{"compound": "melt-quenched amorphous Se76Si12Sb8As4", "method": "ML-r2SCAN+rVV10", "remark": "a learned potential made the glass", "energy of formation [eV per atom]": -0.15}
{"compound": "In3O7 (0 1 0)", "space_group": "C2/c", "system": "from the bulk band edges", "method": "ML-hybrid DFT (HSE06)", "IP [eV]": 6.99}